Predictions of a model fitted to DFT for known or invented materials (not simulated directly)

compound & symmetry & method & interband ε2 (1.5 eV) \\
\hline
AuRuRh6 & P4/mmm & ML-r2SCAN & 54.5 \\
SrMg2AuAl & I4mm & ML-r2SCAN & 20.6 \\
LiCuAl2 & Fm-3m & ML-r2SCAN & 36.4 \\
Ba2ZrAg2 & P4/mbm & ML-r2SCAN & 18.6 \\
Fe6InGe & P-1 & ML-r2SCAN & 20.9 \\
Pd8InAl2 & C2/m & ML-r2SCAN & 20.1 \\
Zr3Ga44Cu4Ag7N7 & Cmmm & ML-r2SCAN & 40.8 \\
AuRu5S8 & F-43m & ML-r2SCAN & 11.5 \\
CaPtZn2 & Pnma & ML-r2SCAN & 19.8 \\
SrLaAl4 & F-43m & ML-r2SCAN & 26.9 \\
Sr2LaAl2 & P-6m2 & ML-r2SCAN & 21.6 \\
YRh2Zn5 & Immm & ML-r2SCAN & 26.5 \\
PdAg2Ga6 & P2_1/c & ML-r2SCAN & 41.4 \\
AgBi4S7 & Cm & ML-r²SCAN+rVV10 & 3.63 \\
Mg3Pd4 & R-3 & ML-r2SCAN & 17.1 \\
Hf5PtZn4 & P4/mmm & ML-r2SCAN & 27.6 \\
CrCo2Pt9 & P4/mmm & ML-r2SCAN & 36.6 \\
Mg2NiSc & P4/mmm & ML-r2SCAN & 16.1 \\
Ca3Mg7Al2 & R-3m & ML-r2SCAN & 21.5 \\
SmYSc2 & P4mm & ML-r2SCAN & 23.1 \\
Ni7Ge4 & P-6m2 & ML-r2SCAN & 20.8 \\
NbCo9Sn2 & P4/mmm & ML-r2SCAN & 33.2 \\
CaZr8Al6Ge3 & P-3m1 & ML-r2SCAN & 21.7 \\
AgRhPtIn & I-4m2 & ML-r2SCAN & 22.1 \\